Learned estimates of DFT results for possibly hypothetical materials (not first-principles results):

With ML-r²SCAN+U, we obtain for Tc2NiO8 in P-3m1, #164 (300 K) a lattice contribution to the thermal diffusivity of 1.1 mm²/s.
With ML-r²SCAN, we obtain for Pt4Pd6Sn2Zn9Ba3 in Cm, #8 an ω_p,max of 4.5 eV.
With ML-r²SCAN+U and HSE06, we obtain for Ni2MgAgF8 in C2/m, #12 a frequency of the strongest IR mode of 433 cm⁻¹.
With ML-r²SCAN+U and PBEsol+U, we obtain for V2Mn3O8 in Pmn21 a maximum longitudinal piezoelectric strain coefficient of 5 pC/N.
With ML-r²SCAN+rVV10, we obtain for Zn3Bi8Sb4Au3 in Pmm2, #25 a predicted E_g^SOC of 0.0 eV.
With ML-r²SCAN+U, we obtain for LiMgVO4 in I-4 a Debye temperature (Θ_D) of 425 K.
With ML-r²SCAN+U+rVV10, we obtain for MnAu2F8 in P-3 a second-order elastic constant C13 of 23 GPa.
Calculations on PtNi8Ga6ZnSc10 in P4, #75 with ML-r²SCAN yield a second-order elastic constant C44 of 67 GPa.
With ML-HSE06 with spin–orbit coupling, we obtain for the Hg0.3125Cd0.6875Te/Hg0.375Cd0.625S0.25Te0.75 heterojunction grown on CdTe(110) a predicted band gap of Cd0.6875Hg0.3125Te of 0.7 eV.
Calculations on ReMnCd2O6 in I4mm, #107 with ML-r²SCAN+U yield a T_CW of 2 K.
Calculations on Os2TlS2 in Cmcm, #63 with ML-r²SCAN yield a ΔE_f with SOC of -0.2 eV atom⁻¹.
With ML-r²SCAN, we obtain for In2La3Si4 in C2/m, #12 a reflectance at a wavelength of 450 nm of 48 %.